| formula | space group | theory | specific isochoric heat capacity cv at T = 298 K [J/(g K)] |
|---|---|---|---|
| Cr2(PBa4)3 | R-3c, No. 167 | ML-r2SCAN+U | 0.23 |
| wolframite-type NaScW2O8 | - | ML-r²SCAN | 0.39 |